# Values estimated by a neural network for known or invented materials (not simulated directly)

Ag8GeS24Sc8Sn3 (C2) was studied in ML-r²SCAN, where its largest thickness coupling k2 equals 1.19 %.

MgS2Zn (Pmc21) was studied in ML-r²SCAN+rVV10 and r²SCAN, where its largest thickness coupling k2 equals 2.02 %.

Within ML-r²SCAN, FO3RbSeSr (P-6m2) is found to have a largest thickness coupling k2 of 0.92 %.

Within ML-r²SCAN and HSE06, CuO6Y3 (Cmc21) is found to have a largest thickness coupling k2 of 0.31 %.

Within ML-r²SCAN+rVV10 and r²SCAN, Ag4CdGe2Mg (I-4) is found to have a largest thickness coupling k2 of 0.35 %.

Within ML-r²SCAN, B4H12O3Sr3 (Cmc21) is found to have a largest thickness coupling k2 of 0.50 %.

Within ML-r²SCAN, CaYAl3O7 (P21) is found to have a largest thickness coupling k2 of 2.67 %.

Within ML-r²SCAN, BiMg2ScO6 (R3) is found to have a largest thickness coupling k2 of 0.65 %.

Within ML-r²SCAN+U and HSE06, B4Fe3O12Sc (R32) is found to have a largest thickness coupling k2 of 0.52 %.

HNaSe (R3m) was studied in ML-r²SCAN+rVV10 and r²SCAN, where its largest thickness coupling k2 equals 3.49 %.

SrCu2(BO3)2 (I-42m) was studied in ML-r²SCAN and HSE06, where its largest thickness coupling k2 equals 0.00 %.

Within ML-r²SCAN+rVV10 and r²SCAN, Cs3GdS3 (P213) is found to have a largest thickness coupling k2 of 0.27 %.

Within ML-r²SCAN, GaIrS (P213) is found to have a largest thickness coupling k2 of 0.16 %.

Within ML-r²SCAN, Al5P3Se3 (Pmm2) is found to have a largest thickness coupling k2 of 0.35 %.

Al4Fe3O12Y (R32) was studied in ML-r²SCAN+U and HSE06, where its largest thickness coupling k2 equals 0.62 %.

AgCuGeHgS4 (I-4) was studied in ML-r²SCAN, where its largest thickness coupling k2 equals 1.43 %.

Within ML-r²SCAN+rVV10 and r²SCAN, AgInSiS4 (I-4) is found to have a largest thickness coupling k2 of 1.62 %.

Within ML-r²SCAN+rVV10 and r²SCAN, Cd3Mg3Sc4Se12 (P21) is found to have a largest thickness coupling k2 of 0.30 %.

Cu2O7SbV (P3m1) was studied in ML-r²SCAN and HSE06, where its largest thickness coupling k2 equals 1.82 %.

Within ML-r²SCAN and HSE06, AsCo2O7V (Cm) is found to have a largest thickness coupling k2 of 11.92 %.

ScP3O9 (Cc) was studied in ML-r²SCAN, where its largest thickness coupling k2 equals 0.53 %.

RaFe2F8 (C2) was studied in ML-r²SCAN+U and HSE06, where its largest thickness coupling k2 equals 1.56 %.

Within ML-r²SCAN, CFO3RbSr (P-6m2) is found to have a largest thickness coupling k2 of 0.11 %.

Within ML-r²SCAN and HSE06, Al3B4Be3La9O21S6 (P3) is found to have a largest thickness coupling k2 of 1.33 %.

Within ML-r²SCAN, BaGe2Sr3 (Pmc21) is found to have a largest thickness coupling k2 of 0.60 %.

Co2Fe4O9 (P-42m) was studied in ML-r²SCAN, where its largest thickness coupling k2 equals 0.16 %.

Cu3NbO2Se2 (Cmm2) was studied in ML-r²SCAN+rVV10 and r²SCAN, where its largest thickness coupling k2 equals 1.26 %.

Al2CaN4Zn2 (Cm) was studied in ML-r²SCAN, where its largest thickness coupling k2 equals 4.25 %.

Be2HgSe3 (Cc) was studied in ML-r²SCAN, where its largest thickness coupling k2 equals 0.22 %.

AsCu2O7V (Cm) was studied in ML-r²SCAN and HSE06, where its largest thickness coupling k2 equals 5.09 %.

Within ML-r²SCAN and HSE06, BeCrNd3S7 (P63) is found to have a largest thickness coupling k2 of 6.05 %.

N4SrTa2 (P2) was studied in ML-r²SCAN, where its largest thickness coupling k2 equals 19.15 %.